Machine-learning estimates, not calculations

ML-predicted DFT-HSE06 run on monoclinic HfO₂, complex of a W-for-Hf substitution and Na in an interstitial position finished: E_b for W_Hf²⁺ + Naᵢ⁺ → (W_Hf-Naᵢ)³⁺ (positive means attraction) = -0.21 eV